Estimates from a network trained on simulations for real and hypothetical materials (not calculations)

[ML-r2SCAN with HSE06 band edges] interface between Pt3Sn and AlSb (001) (remark: this method failed a lab check): electron barrier = 0.99 eV
[ML-r2SCAN] Fe2Ni7S8 (space group R-3m): energy of formation = -0.45 eV/atom
[ML-r2SCAN+rVV10 with HSE06 band edges] P63/mmc Ti2AlC(0001) on P-4m2 AlInP2(001) [zincblende (100)] (remark: this method failed a lab check): electron barrier = 0.90 eV
[ML-r2SCAN with HSE06 band edges] interface between Ti3Ga and O-terminated diamond (111) (remark: this method failed a lab check): electron barrier = 3.14 eV
[ML-r2SCAN] O7Ti5 (space group C2/m): bulk modulus = 200 GPa
[ML-r2SCAN] CGaRu2Sc(001) surface (space group Cmcm): adsorption energy of O by r2SCAN = -1.35 eV
[ML-r2SCAN+rVV10] P-4m2 Si3Ge(110) [diamond structure (100)] on Cmcm YGe(001) (remark: this method failed a lab check): work of separation = 2.07 J/m²
[ML-r2SCAN+rVV10] Im-3m Mo(110) on Pm-3m TbMg(100) (remark: this method failed a lab check): work of separation = 2.98 J/m²